Machine-learning estimates, not calculations

3C-silicon carbide, boron at the silicon position complexed with a sodium interstitial by estimated DFT-HSE06 => pairing energy (positive = bound) for neutral pair from neutral constituents 2.79 eV